- Nb6MnRh (I4/mmm): ML-DFT-r2SCAN ΔHf -0.10 eV/atom
- Au1 Ge1 Rh1 Ti1 (I-4m2, tetragonal): ML-DFT-r2SCAN ΔHf -0.47 eV/atom